| Formula | Symmetry | Method | Static dielectric constant |
|---|---|---|---|
| AgF₃Ni | #167 | ML-r2SCAN+U and HSE06 | 9.0 |
| AlGaP2 | F-43m | ML-HSE06+D3 | 10.2 |
| NaO₂Tm | #166 | ML-DFT-r2SCAN | 13.0 |
| ErRhS₆Sr₃ | #167 | ML-DFT-r2SCAN | 13.6 |
| Rb6YbSiAs11 | Fmmm | ML-r2SCAN and r2SCAN+rVV10 | 8.5 |
| Hf3Ta2Al2RuO16 | P1 | ML-DFT-r2SCAN | 24.8 |
| Al₃H₆NaO₁₄S₂ | #1 | ML-r2SCAN+U and HSE06 | 6.6 |
| AgGaS2 | P42/mbc | ML-r2SCAN and PBEsol+U | 9.9 |
| CsPPbS₄ | #62 | ML-DFT-r2SCAN | 17.1 |
| As₂MgSn | #122 | ML-HSEsol | 11.4 |
| Mg₂TiO₄ (magnesium orthotitanate) | #8 | ML-DFT-r2SCAN | 25.2 |
| Ba₅Hf₂O₁₅W₂ | #164 | ML-DFT-r2SCAN | 40.6 |
| O₆PbSiTe | #11 | ML-DFT-r2SCAN | 17.9 |
| C₂NaPd₂RbS₈ | #129 | ML-DFT-r2SCAN | 6.51 |
| As₂BaSi | #15 | ML-r2SCAN and r2SCAN+rVV10 | 17.3 |
| As₂O₆Se | #15 | ML-r2SCAN+U and HSE06 | 9.5 |